Estimates for ideal, clean interfaces

When half-Heusler YPtSb(110) on a monoclinic TiS3(10-1) substrate is calculated with ML-estimated r²SCAN+rVV10, the work of separation W_sep is 1.24 J m-2.

We ran ML-estimated r²SCAN+rVV10 on hexagonal WS2(0001) on a tetragonal CdAs2(100) substrate and found that its work of separation W_sep is 0.44 J m-2.

When hexagonal Si3N4(10-10) on a cubic NaCl(110) substrate is calculated with ML-estimated r²SCAN+rVV10, the work of separation W_sep is 0.76 J m-2.

When cubic Co2MnSi(111) on a cubic ZrB12(111) substrate is calculated with ML-estimated r²SCAN+rVV10, the work of separation W_sep is 4.86 J m-2.